Estimates, from a fitted model

# ML-estimated thermal conductivity κ [W/(m K)]; ML-estimated Debye characteristic temperature [kelvin]
WCaS4 is 2.04 220
Cu0.86Ir0.14Te2 is 1.58 200
Fe1.9Ru0.1As (space group P4/nmm) is 4.37 310
CaO2 is 5.5 560
Ni25Ba6Se27 is 4.57 240
SnSiTe3 is 1.27 150
NaGdMo2O8 (space group C2/c) is 2.81 330
MnLa6P15 is 2.21 330
Cu3VS3.9Te0.1 is 3.80 300
SnS0.04Se0.96 is 1.33 190
KNa2I3O9 is 1.00 250
SiAg2S3 is 0.274 220
Ti4.9276Zr0.1524Si2.776Al0.144 is 10.5 560
Na2AsSe3 (space group C2/m) is 0.87 180
CuSi3P4 is 9.9 520
BaSiP2 is 4.03 300
SbWOF9 is 1.00 200
Be3Ba8Si5P14 is 1.96 310
WK3N3 is 2.25 250
LiCa2Cd2As3 is 2.20 290
CeNi7Au is 23.0 330
LuKO8Te2 is 3.05 330
BaCu6O5 is 1.43 260
K9GaIn6Sb10 is 1.11 160
NdEr3S4.68N1.32 is 1.94 290
Y0.97Sc0.03VO4 is 9.1 480
VNiSn is 6.2 340
Ge0.9Sb0.1 is 7.2 290
LuYbErYGe4O14 is 3.20 440
Pt0.02Se0.98 is 1.36 150
ErOs2Sn2 is 12.1 230
WCoEu3S3O6 is 2.49 310